Ca₄Al₂As₂Se₃ [No. 166] by ML-r2SCANh -> mean atomic volume 25 A^3/atom
neptunium tungsten oxide NpWO₆ [No. 129] by ML-r2SCAN+U -> mean atomic volume 16 A^3/atom
terbium copper antimonide Tb₂CuSb₄ [No. 115] by ML-r2SCAN+rVV10 -> mean atomic volume 25 A^3/atom
LaCa3Zr2 [C2/m] by ML-DFT (r2SCAN) -> mean atomic volume 34 A^3/atom
zinc molybdenum nitride ZnMoN₂ [No. 186] by ML-r2SCANh -> mean atomic volume 10 A^3/atom
Y₆Ge₃TeS₂ [No. 12] by ML-r2SCAN+rVV10 -> mean atomic volume 25 A^3/atom
La₆Y₃Cu₁₅Si₁₂Hg [No. 8] by ML-DFT (r2SCAN) -> mean atomic volume 18 A^3/atom
Zr₁₄Nb₂AlCo₁₆Au₇ [No. 129] by ML-DFT (r2SCAN) -> mean atomic volume 16 A^3/atom
Ag₄AuGa₃ intermetallic [No. 139] by ML-DFT (PBEsol) -> mean atomic volume 17 A^3/atom
Lu₂SrRu₃ intermetallic [No. 8] by ML-DFT (r2SCAN) -> mean atomic volume 22 A^3/atom
Th₂Mn₄CoRu₃ intermetallic [No. 157] by ML-DFT (r2SCAN) -> mean atomic volume 17 A^3/atom
nickel palladium germanide Ni₇PdGe₈ [No. 2] by ML-DFT (r2SCAN) -> mean atomic volume 14 A^3/atom